Surrogate-model predictions

* wurtzite AlN, P_N–V_N: ML-hybrid DFT (HSE06) (remark: shallow levels aren't counted) E_c − ε(2−/1−) 0.22 eV